These calculated values have been blurred a little, so none is exact.

For a W-on-Hf substitution neighboring a C-on-O substitution in m-hafnia (remark: C_O–W_Hf can rearrange into a lower defect), the approximate HSE binding energy (positive if they attract) (between neutral defects) is about 3.50 eV.
Modelling a Zr-on-Hf substitution neighboring a S-on-O substitution in monoclinic hafnia with approximate HSE, one finds that the binding energy (positive if they attract) (Fermi level at the conduction band's bottom) is 0.0 eV.
For vacancy-mediated In diffusion on the Ti sublattice in hcp titanium, the upper bound on the migration barrier (in all three dimensions) at the approximate r²SCAN level of theory is 1.19 eV.
Estimated conduction offset (film less substrate) for Y₂Ti₂O₇(110) [Fd3̄m]/Cs₂PtCl₆(110) [Fm3̄m] (approximate r2SCAN+rVV10 with HSE06 band edges): about 1.94 eV.
Entry for a Mg-on-Al substitution neighboring a Hf-on-Al substitution in alpha-aluminum oxide (R3̄c): approximate HSE binding energy (positive if they attract) (between neutral defects) = 6.7 eV.
For Be migration by the vacancy mechanism in La2O3 (P-3m1, hexagonal, on La's site, paired with a vacancy of La, charge -4) (remark: The guest and the vacancy have formal charges of one sign, so they may repel, and be kept together only by the definition), the migration barrier (within the (0 0 1) plane) at the approximate r²SCAN level of theory is 0.48 eV.
In the case of Y₂O₃(110) [Ia3̄]/LaAlO₃(112̄0) [R3̄c], the conduction offset (film less substrate) from approximate r2SCAN+rVV10 with HSE06 band edges is 0.69 eV.
Here the electron barrier from the first layer into the second for Ge₀.₈₇₅Sn₀.₁₂₅/GaP₀.₆₂₅Sb₀.₃₇₅, strained to Ge (110) (remark: this method failed a lab check: barrier for electrons) is given by approximate HSE06+SOC as about 0.6 eV.
Modelling vacancy-mediated Cl diffusion on the O sublattice in rhombohedral LAO (q=+3) (remark: The guest and the vacancy have formal charges of one sign, so they may repel, and be kept together only by the definition) with approximate HSE, one finds that the top of the highest hop in which the guest moves is 1.0 eV.
The table lists the approximate HSE binding energy (positive if they attract) (between neutral defects) for a N-on-O substitution neighboring a Li-on-Mg substitution in magnesia (MgO) as 1.5 eV.
The approximate PBE0 functional places the binding energy (positive if they attract) (N_O(-1) + N_O(-1) → N_O–N_O(-2)) for N on O's site next to N on O's site in monoclinic ZrO2 (P21/c) at -0.51 eV.
According to approximate r2SCAN (VASP, relaxed, spin orbit: False), the segregation energy from the bulk for In for Si in plane 3 (site 1, with 3 Ge and 1 Si as neighbours) at a contact of amorphous Ti0.50(Si,Ge)0.50 on Si0.5Ge0.5, sample 4 equals -0.45 eV.
The approximate HSE data give the transition level above valence band (+4/+3) for a C-on-O substitution in m-zirconium dioxide (remark: the host may rearrange around C_O(+4)) as 3.0 eV.
We consider a Mo₀.₅W₀.₅S₂/WSe₂ van der Waals heterostructure, for which the approximate r2SCAN+rVV10 with HSE06 band edges electron barrier from the lower sheet into the upper is about -0.36 eV.
Property: segregation energy from the bulk; system: the Al-on-Ge defect in atomic layer 5 (site 3, next to 1 Ge and 3 Si atoms) of the Si₀.₅Ge₀.₅/amorphous Ti₀.₅₀(Si,Ge)0.50 junction, sample 4; approximate HSE06+SOC value: -0.5 eV.
For a system consisting of a F-on-O substitution neighboring a F-on-O substitution in cubic yttria, the approximate r²SCAN lowest energy found relative to the nearest pair (charge +2, 3.93 Å apart) is about 0.37 eV.
We report the approximate r²SCAN binding energy (positive if they attract) (Hf_Si(0) + S_O(+2) → Hf_Si–S_O(+2)) for a S-on-O substitution neighboring a Hf-on-Si substitution in alpha-quartz silicon dioxide (P3₂21) (remark: the host may rearrange around Hf_Si–S_O(+2); S_O(+2) may not be converged; the host may rearrange around S_O(+2)) as about 1.78 eV.
